Machine-learning estimates for possibly hypothetical materials (not simulated directly)

formula	space group	case	theory	remark	result
tetragonal BiVO4	I4_1/amd	Te incorporated on the Bi sublattice, growth conditions most conducive to defect formation	ML-r2SCAN with HSE06 band edges	further charges may be stable	defect formation energy E^f for a mid-gap Fermi level 0.4 eV
monoclinic Ag2CdGeTe2Se2	C2	B at an interstitial site, growth conditions most conducive to defect formation	ML-r2SCAN+rVV10 with HSE06 band edges	further charges may be stable	defect formation energy E^f for a mid-gap Fermi level 2.8 eV
Ca3Y2Sb4	Pc	Sb on Y's site, in the growth that favours it most	ML-r2SCAN+rVV10 with HSE06 band edges	further charges may be stable	defect formation energy E^f for a mid-gap Fermi level 1.9 eV
cubic Bi3Ga5O12	Ia-3d	H at an interstitial site, growth conditions most conducive to defect formation	ML-r2SCAN with HSE06 band edges	further charges may be stable	defect formation energy E^f for a mid-gap Fermi level 1.1 eV
rhombohedral Ca2Ga2P3	R3	P self-interstitial, growth conditions most conducive to defect formation	ML-r2SCAN with HSE06 band edges	further charges may be stable	defect formation energy E^f for a mid-gap Fermi level 1.3 eV
B2O2(SO4)	C2/c	N on O's site, in the growth that favours it most	ML-r2SCAN with HSE06 band edges	further charges may be stable	defect formation energy E^f for a mid-gap Fermi level 2.2 eV
rhombohedral HgIn4Sb4Te	R3m	Ni at an interstitial site	an ML model of the study of a defect (r2SCAN, against HSE06's band edges)	further charges may be stable	formation energy of the defect with the Fermi level at mid-gap, under growth conditions that favour it 1.7 eV
CaPbSnSe3	P3m1	Co on Sn's site	an ML model of the study of a defect (r2SCAN+rVV10, against HSE06's band edges)	further charges may be stable	formation energy of the defect with the Fermi level at mid-gap, under growth conditions that favour it 0.7 eV
rhombohedral Sc3InS6	R3	Mg incorporated on the In sublattice, growth conditions most conducive to defect formation	ML-r2SCAN with HSE06 band edges	further charges may be stable	defect formation energy E^f for a mid-gap Fermi level 0.2 eV
monoclinic Mg2Si2Sb3P	C2	Mg vacancy, growth conditions most conducive to defect formation	ML-r2SCAN with HSE06 band edges	further charges may be stable	defect formation energy E^f for a mid-gap Fermi level 1.7 eV
Cd2SnSiAs4	I-4	Li on Cd's site, in the growth that favours it most	ML-r2SCAN+rVV10 with HSE06 band edges	further charges may be stable	defect formation energy E^f for a mid-gap Fermi level 0.4 eV
rhombohedral SiC	R3m	B at an interstitial site, growth conditions most conducive to defect formation	ML-r2SCAN with HSE06 band edges	further charges may be stable	defect formation energy E^f for a mid-gap Fermi level 5.5 eV
InGaAs2	P-4m2	Mg on Ga's site, in the growth that favours it most	ML-r2SCAN+rVV10 with HSE06 band edges	further charges may be stable	defect formation energy E^f for a mid-gap Fermi level 0.3 eV
orthorhombic Ti3GeO8	C222	N incorporated on the O sublattice, growth conditions most conducive to defect formation	ML-r2SCAN with HSE06 band edges	further charges may be stable	defect formation energy E^f for a mid-gap Fermi level 2.9 eV
Cd2GeAs4	Pnma	interstitial Na	an ML model of the study of a defect (r2SCAN, against HSE06's band edges)	further charges may be stable	formation energy of the defect with the Fermi level at mid-gap, under growth conditions that favour it 0.9 eV
cubic CsI	Pm-3m	Te incorporated on the I sublattice	an ML model of the study of a defect (r2SCAN+rVV10, against HSE06's band edges)	further charges may be stable	formation energy of the defect with the Fermi level at mid-gap, under growth conditions that favour it 0.6 eV
rhombohedral BeGa2O4	R-3	N incorporated on the O sublattice	an ML model of the study of a defect (r2SCAN, against HSE06's band edges)	further charges may be stable	formation energy of the defect with the Fermi level at mid-gap, under growth conditions that favour it 2.5 eV
monoclinic Li2Sn2Se3	C2/c	O incorporated on the Se sublattice, growth conditions most conducive to defect formation	ML-r2SCAN+rVV10 with HSE06 band edges	further charges may be stable	defect formation energy E^f for a mid-gap Fermi level 1.1 eV
orthorhombic Mg2Zn8TeSe9	Imm2	Se self-interstitial, growth conditions most conducive to defect formation	ML-r2SCAN+rVV10 with HSE06 band edges	further charges may be stable	defect formation energy E^f for a mid-gap Fermi level 2.3 eV
cubic MgS	Fm-3m	Sb incorporated on the S sublattice	an ML model of the study of a defect (r2SCAN, against HSE06's band edges)	further charges may be stable	formation energy of the defect with the Fermi level at mid-gap, under growth conditions that favour it 2.1 eV
tetragonal AgAl3As2S2	P-4m2	H at an interstitial site, growth conditions most conducive to defect formation	ML-r2SCAN with HSE06 band edges	further charges may be stable	defect formation energy E^f for a mid-gap Fermi level 1.7 eV
orthorhombic HgCd2Se3	Fdd2	H at an interstitial site, growth conditions most conducive to defect formation	ML-r2SCAN+rVV10 with HSE06 band edges	further charges may be stable	defect formation energy E^f for a mid-gap Fermi level 1.0 eV
InAsS4	I-4	S on As's site, in the growth that favours it most	ML-r2SCAN+rVV10 with HSE06 band edges	further charges may be stable	defect formation energy E^f for a mid-gap Fermi level 1.7 eV
orthorhombic MgZn2S3	Imm2	H at an interstitial site, growth conditions most conducive to defect formation	ML-r2SCAN with HSE06 band edges	further charges may be stable	defect formation energy E^f for a mid-gap Fermi level 2.0 eV
cubic Cd3Ga2As2S3	Fm-3m	S self-interstitial	an ML model of the study of a defect (r2SCAN, against HSE06's band edges)	further charges may be stable	formation energy of the defect with the Fermi level at mid-gap, under growth conditions that favour it 1.5 eV
CaY2HfSe6	R-3m	O on Se's site, in the growth that favours it most	ML-r2SCAN with HSE06 band edges	further charges may be stable	defect formation energy E^f for a mid-gap Fermi level 1.0 eV
rhombohedral Ba3(PO4)2	R-3m	Ca incorporated on the Ba sublattice, growth conditions most conducive to defect formation	ML-r2SCAN with HSE06 band edges	further charges may be stable	defect formation energy E^f for a mid-gap Fermi level 0.5 eV
CuInO2	R-3m	Mg on Cu's site, in the growth that favours it most	ML-r2SCAN with HSE06 band edges	further charges may be stable	defect formation energy E^f for a mid-gap Fermi level 2.0 eV
orthorhombic Sr3As4	Fdd2	Se incorporated on the As sublattice, growth conditions most conducive to defect formation	ML-r2SCAN+rVV10 with HSE06 band edges	further charges may be stable	defect formation energy E^f for a mid-gap Fermi level 1.0 eV
monoclinic Bi2Sn2O7	C2/m	Pb incorporated on the Bi sublattice, growth conditions most conducive to defect formation	ML-r2SCAN with HSE06 band edges	further charges may be stable	defect formation energy E^f for a mid-gap Fermi level 0.3 eV
monoclinic Ba3AlP3	P2_1/c	antisite Ba on the Al sublattice, growth conditions most conducive to defect formation	ML-r2SCAN with HSE06 band edges	further charges may be stable	defect formation energy E^f for a mid-gap Fermi level 2.1 eV
rhombohedral Mg3In2Se6	R3	Se vacancy, growth conditions most conducive to defect formation	ML-r2SCAN with HSE06 band edges	further charges may be stable	defect formation energy E^f for a mid-gap Fermi level 1.4 eV